Estimates, from a fitted model

Columns: ML-estimated ionization energy [eV]; ML-estimated Debye θ [K]; ML-estimated bulk modulus K [GPa]; ML-estimated volume per atom V₀ [Å^3]
SrZnSF: 5.39 326 66 18.3
RbHgC3O3N3: 7.41 165 15.5 16.7
MnBi4Mo2O13: 6.30 278 61 14.1
Ca2H18C3Br7N9: 7.08 226 15.1 14.1
NiCSN: 6.52 303 39.1 14.6
ScInS3: 6.79 268 46.4 23
RbK3S2: 3.76 223 20.4 34
Fe2P12S33: 5.99 229 15.7 25
Cu0.19Ag0.81I: 6.16 110 25.4 33
Rb4BaI6: 6.12 112 11.9 48
C2Cl3N4BrO2F8: 8.89 165 8.6 16.7
Cs0.4Rb0.6K2P: 1.77 183 17.7 34
Se0.99O0.01: 5.86 150 14.4 27
O7I5: 7.06 191 24.5 19.2
PbS2: 5.06 206 56 24
Rb3In2I9: 6.44 103 10.8 44
CdS0.94Te0.06: 6.83 211 60 25
Se2N2: 6.13 172 12.8 19.5
Mn2.7Cd0.3Si2Te6: 5.15 168 29.6 28
In0.76Al0.24P: 5.80 336 74 24
CuBSF: 5.89 315 51 14.0
H8C2S2Cl3BrO4: 7.71 201 9.4 14.9
Zn2SbH12C4Br5: 6.59 170 10.4 15.9
H2PbC2O2N2Cl2: 7.67 215 21.8 14.8
Rb2AgAs: 2.81 143 18.7 33
Sr0.02B0.98N: 6.57 1285 196 7.9
TiNiSeF: 5.03 291 82 14.3
Al0.89In0.11P [P63mc]: 6.25 474 84 21
KAsSe3F6 [C2/m]: 7.12 185 17.6 18.9
Al4Ga9P13: 6.08 457 87 20
Rb6Al2In7As11: 3.68 193 29.6 30
NiBaSe3: 5.01 203 41.3 24